Surrogate-model predictions

Q: What does ML-r2SCAN+rVV10 give for the Ccce AuSn4(001)/Fm-3m Co2MnSi(111) interface?
A: The ideal work of separation (W_sep) is 3.1 J/m2.

Task: estimate the ML-r2SCAN+rVV10 result for NiSi2(111) with a NiAl(110) overlayer (remark: this method has passed no lab check, and failed one on pairs that react).
Answer: separation work 2.5 J/m2

Q: What does ML-r2SCAN+rVV10 give for I4/mmm TiGa3(112) on R-3m SrCeN2(10-14) (remark: this method failed a lab check: work of separation)?
A: The ideal work of separation (W_sep) is 1.9 J/m2.

Q: What does ML-r2SCAN+rVV10 give for the R-3m PdCoO2(01-12)/R3c Ag3AsS3(11-20) interface (remark: this method failed a lab check: work of separation)?
A: The ideal work of separation (W_sep) is 1.2 J/m2.